Wherever a method is named below, the value is a machine-learned estimate of what it would give, not a calculation or measurement. Some random noise has been added.

With surrogate HSE06, the binding energy for the nearest-neighbour configuration of Sc at an interstitial site and Bi on the Ge sublattice in SiGe (remark: all defects neutral) is about 0.1 eV.
The short answer is that the surrogate r2SCAN segregation energy per atom (most stable interface position minus a position inside the semiconductor) for the amorphous SnO2/Si(001) heterointerface hosting N occupying one Si site (remark: an idealized interface; a learned potential made the glass) is -2.1 eV.
Surrogate HSE06 predicts the interstitial binding energy (relative to the existing neutral cluster and a distant neutral interstitial, positive if bound) for the Zn_i defect trapped by a single Se3V defect in silicon to be about 2.73 eV.
The entry for the nearest-neighbour configuration of a single Te atom replacing O and a vacancy on the La sublattice in La2O3 records the surrogate HSE06 pairing energy (isolated neutral defects minus neutral pair, positive if bound) as 2.30 eV.
At the surrogate HSE06 level, the pair dissociation energy (energy needed to split the neutral pair into isolated neutral defects) for a single Li atom replacing La next to a single La vacancy in La2O3 is -0.8 eV.
For a system consisting of the 1NN complex of one Fe atom in place of a host Ge atom with B on the Ge sublattice in germanium, the surrogate HSE06 defect-pair binding energy (all species neutral, positive for attraction) is about 0.7 eV.
What does surrogate HSE06 give for the pair binding strength (energy by which the neutral pair lies below its separate neutral constituents) of a single Zn interstitial next to the Zn_i defect in CeO2? 0.8 eV.
Going by surrogate HSE06, the pair stabilization energy (energy saved by combining two neutral defects into a neutral complex) for Ta occupying one Ga site adjacent to a single Zn interstitial in GaSb (F-43m) should be about 2.40 eV.
For the work of separation (relaxed, with the impurity staying on whichever surface gives the lower energy) of a layer of Tl(0001) on a substrate of Pd2Si(0001) (Fe2P structure) with 0.54 ML of S sandwiched between them (remark: this method has passed no lab check, and failed one on pairs that react), surrogate r2SCAN+rVV10 yields 0.9 J/m2.
